# Surrogate-model predictions (not calculations)

ordered La<sub>6</sub>SiTe<sub>2.5</sub>S<sub>2.5</sub> (space group C2/m, no. 12) / ML-r²SCAN+rVV10 / G-modulus 36.3 GPa
ordered CaHf<sub>0.75</sub>Zr<sub>0.25</sub>O<sub>3</sub> (space group R-3, no. 148) / ML-r²SCAN / G-modulus 72 GPa
Zr<sub>8</sub>RuPt<sub>3</sub>Rh<sub>3</sub>Au (space group R-3m, no. 166) / ML-r²SCAN / G-modulus 32.4 GPa
Ag<sub>3</sub>TiS<sub>4</sub> (space group P-43m, no. 215) / ML-r²SCAN+rVV10 / G-modulus 7.1 GPa
La<sub>3</sub>RuIn<sub>3</sub>Ge<sub>2</sub> (space group P-62m, no. 189) / ML-r²SCAN / G-modulus 42.1 GPa
Ag<sub>16</sub>Mn<sub>8</sub>IrO<sub>4</sub>(PO<sub>4</sub>)<sub>7</sub> (space group P1, no. 1) / ML-r²SCAN / G-modulus 18.4 GPa
C<sub>3</sub>H<sub>10</sub>Cd<sub>2</sub>N<sub>2</sub>Te<sub>2</sub> (space group Cmc2<sub>1</sub>, no. 36) / ML-r²SCAN+rVV10 / G-modulus 6.8 GPa
Al6SbP5 (space group Cm) / ML-r²SCAN+rVV10 / G-modulus 46.1 GPa
CaNiIrO<sub>4</sub> (space group I-4m2, no. 119) / ML-r²SCAN+U / G-modulus 44.5 GPa
BaLa<sub>2</sub>Ga<sub>7</sub>Pd<sub>4</sub> (space group P4mm, no. 99) / ML-PBEsol / G-modulus 24.8 GPa
Rb<sub>5</sub>KI<sub>6</sub> (space group C2/m, no. 12) / ML-r²SCAN+rVV10 / G-modulus 5.8 GPa
NiGe3 (space group R-3m) / ML-r²SCAN / G-modulus 40.4 GPa
ZrMn<sub>3</sub>C (space group Pm-3m, no. 221) / ML-r²SCAN / G-modulus 84 GPa
Rb<sub>2</sub>VFe<sub>2</sub>GeF<sub>13</sub> (space group Fm-3m, no. 225) / ML-r²SCAN+U / G-modulus 27.9 GPa
BaWZn<sub>2</sub>As (space group Imm2, no. 44) / ML-r²SCAN / G-modulus 34.2 GPa
Sr<sub>3</sub>Zr<sub>6</sub>Te<sub>3</sub>PdO<sub>25</sub> (space group P-1, no. 2) / ML-r²SCAN / G-modulus 50 GPa